Machine-learning estimates, not calculations

| compound | method | remark | W_sep [J/m^2] |
|---|---|---|---|
| Ca (100) deposited on NaBr (100) | ML-estimated r2SCAN+rVV10 | this method failed a lab check: work of separation | 0.23 |
| ScPt (111) deposited on Ta (111) | ML-estimated r2SCAN+rVV10 | - | 4.77 |
| I4/mmm MoSi2(001) on I4/m Nb4N5(001) | ML-estimated r2SCAN+rVV10 | - | 3.31 |
| N-terminated TaN (0001) (tungsten carbide type) with an Al3Sc (111) overlayer | ML-estimated r2SCAN+rVV10 | this method has passed no lab check, and failed one on pairs that react | 4.92 |
| Ag (110) deposited on TaRuSb (110) | ML-estimated r2SCAN+rVV10 | this method failed a lab check: work of separation | 2.1 |
| HfRu (110) deposited on Ba3P4 (100) | ML-estimated r2SCAN+rVV10 | this method failed a lab check: work of separation | 2.31 |
| CuAlTe2 (001) deposited on SrHCl (001) | ML-estimated r2SCAN+rVV10 | - | 0.18 |
| Fm-3m CoSi2(111) on P63/mmc Er(0001) | ML-estimated r2SCAN+rVV10 | - | 4.19 |
| YH2 (110) deposited on Ca2ZnN2 (001) | ML-estimated r2SCAN+rVV10 | this method failed a lab check: work of separation | 1.95 |
| NdB6 (111) deposited on Co2MnGa (110) | ML-estimated r2SCAN+rVV10 | - | 2.75 |
| Ti3AlN (110) deposited on Ta5B6 (010) | ML-estimated r2SCAN+rVV10 | - | 5.22 |
| Ca(111) on HfSiO4(101) (zircon structure) | ML-estimated r2SCAN+rVV10 | this method failed a lab check: a work of adhesion's change between two substrates | 1.62 |
| KHoS2 (10-14) deposited on ZnSe (110) | ML-estimated r2SCAN+rVV10 | - | 0.57 |
| Ta2GaC (0001) deposited on Y3Ge4 (001) | ML-estimated r2SCAN+rVV10 | - | 3.63 |
| InS (100) deposited on Cu3TaTe4 (100) | ML-estimated r2SCAN+rVV10 | - | 0.37 |
| ZrMo2 (110) deposited on Cu3Au (110) | ML-estimated r2SCAN+rVV10 | - | 4.03 |
| cubic La (100) deposited on Na2Te (111) | ML-estimated r2SCAN+rVV10 | this method failed a lab check: work of separation | 0.51 |
| Co2FeSi (111) deposited on Ni3Sn4 (100) | ML-estimated r2SCAN+rVV10 | - | 3.99 |
| TiSe (10-10) deposited on Nb4N5 (001) | ML-estimated r2SCAN+rVV10 | - | 1.09 |
| ThSe (100) deposited on BaTe3 (001) | ML-estimated r2SCAN+rVV10 | this method failed a lab check: work of separation | 1.12 |
| Fm-3m Rb2O(111) on Pm-3m BaSnO3(100) | ML-estimated r2SCAN+rVV10 | - | 1.24 |
| GaSe (0001) [P6_3/mmc] deposited on Rb2TeCl6 (110) | ML-estimated r2SCAN+rVV10 | - | 0.16 |
| Tc (0001) deposited on Sc2C (0001) | ML-estimated r2SCAN+rVV10 | - | 3.88 |
| ζ-Fe2N-structured V2C (110) with a RuAl (110) overlayer | ML-estimated r2SCAN+rVV10 | this method has passed no lab check, and failed one on pairs that react | 4.38 |